Machine-learning estimates

With ML-r2SCAN+rVV10 with HSE06 band edges, we obtain for Mn_Fr in MnFrBr₃ (P6₃/mmc) (growth conditions giving the lowest defect formation energy) (remark: further charges may be stable) a defect formation energy of the +1 charge state for EF at the valence band edge of -0.40 eV. With ML-r2SCAN+U, we obtain for Cu₃VBe₂Mg₁₂O₁₉ (P-1) a c-axis electron effective mass of 8.9 m_0. Calculations on Dy₃ONSe₂ (C2/m) with ML-r2SCAN meta-GGA yield a ΘD from the first moment of the phonon DOS of 427 K. Calculations on P₈HZnN₄O₂ (P2₁/c) with ML-r2SCAN+rVV10 yield a mh* (DOS) of 3.29 m_0. With ML-r2SCAN meta-GGA, we obtain for Ba5IrSe4 (I4/mmm) an intensity reflection coefficient at 650 nm of 18.9 %. With ML-r2SCAN meta-GGA, we obtain for Ca₃Se₄As₄ (I-43m) a Poisson coefficient of 0.384. Calculations on Cu₄Ca₆CCl₂O₃ (R3m) with ML-r2SCAN meta-GGA yield a lower limit of lattice thermal conductivity of 0.97 W/m·K. Calculations on SnCdTl₂Se₄ (I-42m) with ML-r2SCAN+rVV10 yield an electron mass m* in the basal (ab) plane of 0.46 m_0.